Properties predicted by machine learning for known or invented materials (not calculations)

trigonal B₄As₃S₄ in P312, Rh in an interstitial position (Rhᵢ) | an ML model of the study of a defect (r²SCAN+rVV10, against HSE06's band edges) (remark: further charges may be stable) | defect's formation energy in mid-gap, under the growth that favours it 2.67 eV
monoclinic La₃PdCu in P2₁/c | ML-DFT-r2SCAN | plasma frequency 1.85 eV
cubic TaMg₂₈ in I4̄3m | ML-DFT-r2SCAN | formation energy 0.06 eV per atom
orthorhombic Ti₁₂SnP₃ in Cmmm | ML-DFT-r2SCAN | plasma frequency 2.12 eV
AgGaS₂(101) [I4̄2d]/MgTa₂O₆(100) [P4₂/mnm] stack | ML-r²SCAN+rVV10 with HSE06 band edges | valence offset (film less substrate) 2.68 eV
ZnGeAs₂(110) [I4̄2d]/BaF₂(110) [Fm3̄m] interface | ML-r²SCAN+rVV10 (remark: this method failed a lab check) | work of separation 0.55 J/m²
Hg₀.₀₆₂₅Zn₀.₉₃₇₅Se₀.₅Te₀.₅/Zn₀.₆₂₅Cd₀.₃₇₅S₀.₀₆₂₅Se₀.₉₃₇₅ heterojunction, coherently strained to (001)-oriented InP | ML-HSE06+SOC (remark: this method failed a lab check) | electron barrier from the first layer into the second -0.50 eV
a-Ge₄₈Se₁₂Si₄₀ | ML-r²SCAN+rVV10 (remark: a learned potential made the glass) | formation energy 0.09 eV/atom
AlMg on amorphous ZrO2 | ML-DFT-r2SCAN (remark: a learned potential made the glass; this method failed a lab check) | effective work function 3.54 eV
rhombohedral LaCuTe₂ in R3̄m | ML-DFT-r2SCAN | electronic permittivity by r2SCAN 8.4
triclinic Cu₄Si₇NbF₄₈ in P1 | ML-r²SCAN+D4 | formation energy -2.74 eV per atom
C in Ni at 600 K | ML-DFT-r2SCAN | free energy of segregation to grain boundaries -0.81 eV